Estimated by a model fitted to DFT

crystal, symmetry, case, method, result
rutile TiO2, -, Hf_int in the +2 charge state, ML-HSE06, migration energy 1.9 eV
BAs, F-43m, "interstitially diffusing Cr [0], zinc-blende", estimated HSE06, rate-limiting migration barrier 2.28 eV
TiC, -, "Zr on the C site paired with a C vacancy, rock-salt", estimated r2SCAN, migration barrier 5.2 eV
YOF, R-3m, "mobile interstitial Mn in the +3 charge state, rhombohedral", ML-HSE06, rate-limiting migration barrier 1.98 eV
ZnO, -, "mobile interstitial N carrying total charge -1, wurtzite", estimated r2SCAN, diffusion barrier 1.54 eV
ZrN, Fm-3m, "substitutional Mg on the N sublattice diffusing with a N vacancy, rock-salt", ML-estimated r2SCAN, migration barrier 3.71 eV
Al2O3, -, "interstitial Hf atoms with charge 0, θ-phase", ML-HSE06, hopping barrier for long-range diffusion 1.37 eV
zinc-blende ZnTe, -, In_int with charge +3, ML-estimated HSE06, migration energy 1.26 eV
silicon, -, Se substituting Si and migrating via a Si vacancy with charge -2, ML-r2SCAN, activation energy for migration 1.84 eV
bixbyite Y2O3, -, S(O) diffusing via V(O) carrying total charge 0, ML-estimated r2SCAN, migration barrier 2.9 eV
WSe2, P63/mmc, "interstitial Mo in charge state +3, bulk 2H", ML-predicted HSE06, long-range migration barrier 1.5 eV
wurtzite BeO, -, C interstitial in the +4 charge state, surrogate r2SCAN, long-range migration barrier 2.37 eV
germanium, -, "Mn on interstitial sites, q = +2", ML-predicted r2SCAN, migration barrier 0.44 eV
hexagonal La2O3, -, "interstitial vanadium diffusion, neutral charge state", ML-predicted r²SCAN, migration barrier 1.24 eV
bulk 2H-MoS2, -, O on interstitial sites carrying total charge 0, ML-predicted HSE06, energy barrier for diffusion (excluding formation) 1.57 eV
LiTaO3, R3c, "+2 state of the Ru interstitial, rhombohedral", ML-predicted r2SCAN, rate-limiting migration barrier 2.2 eV